Values estimated by a neural network for known or invented materials.

Task: estimate the ML-r²SCAN result for a (20-1) slab of Ti23Se12 (C2/m, monoclinic).
Answer: r²SCAN ΔE_ads(H) -1.33 eV